Estimates for ideal, clean interfaces

estimated r2SCAN+rVV10 run on FePt(001) on a LaMg₂(100) substrate finished: interfacial work of separation = 3.5 J m-2
estimated r2SCAN+rVV10 run on Pm-3m RbCaF3(110) on C2/m In2Ge2O7(010) finished: interfacial work of separation = 1.14 J m-2
estimated r2SCAN+rVV10 run on I41/amd Mo2N(001) on P63/mmc InGaO3(11-20) (remark: this method failed a lab check: work of separation) finished: interfacial work of separation = 2.26 J m-2
estimated r2SCAN+rVV10 run on R-3m TlErS2(0001) on Fmmm Rb2P3(111) finished: interfacial work of separation = 0.39 J m-2
estimated r2SCAN+rVV10 run on Pm-3n Cr3Si(110) on I4mm BaSrTi2O6(100) [perovskite (110)] (remark: this method failed a lab check: work of separation) finished: interfacial work of separation = 2.33 J m-2
estimated r2SCAN+rVV10 run on P-421m BaTe3(100) on Pnma CsPbBr3(010) finished: interfacial work of separation = 0.5 J m-2
estimated r2SCAN+rVV10 run on ErMg(100) on a Ti₂O(011̄1) substrate finished: interfacial work of separation = 2.36 J m-2
estimated r2SCAN+rVV10 run on HfSi₂(021) on a ZrSi₂(010) substrate finished: interfacial work of separation = 2.99 J m-2
estimated r2SCAN+rVV10 run on CuAl₂(101) on a Sc₅Ge₃(0001) substrate finished: interfacial work of separation = 2.72 J m-2
estimated r2SCAN+rVV10 run on GeS(001) on a Rb₂Te(110) substrate finished: interfacial work of separation = 0.43 J m-2
estimated r2SCAN+rVV10 run on film of Ga(010) on Mo₅Si₃(101) (W5Si3 structure) (remark: this method has passed no lab check, and failed one on pairs that react) finished: interfacial work of separation = 2.98 J m-2
estimated r2SCAN+rVV10 run on film of Ce(111) on Al-terminated Ta₂AlC(0001) (211 MAX structure) (remark: this method has passed no lab check, and failed one on pairs that react) finished: interfacial work of separation = 2.8 J m-2
estimated r2SCAN+rVV10 run on Fm-3m Rh2P(110) on Pm-3n V3Si(110) finished: interfacial work of separation = 4.6 J m-2
estimated r2SCAN+rVV10 run on LiPb(101̄1) on a Ru(0001) substrate finished: interfacial work of separation = 2.5 J m-2
estimated r2SCAN+rVV10 run on YH₂(111) on a Pd₃Sn(111) substrate finished: interfacial work of separation = 2.19 J m-2
estimated r2SCAN+rVV10 run on BaMoO₃(100) on a Pr₂O₂S(011̄1) substrate (remark: this method failed a lab check: work of separation) finished: interfacial work of separation = 1.64 J m-2